# Machine-learning estimates for known or invented materials (not calculations)

- In7CoHg7As32Ru in P21: ML-r²SCAN+rVV10 predicted band gap 0.03 eV
- ZnAl4As4Se in I-4: ML-r2SCAN meta-GGA predicted band gap 1.95 eV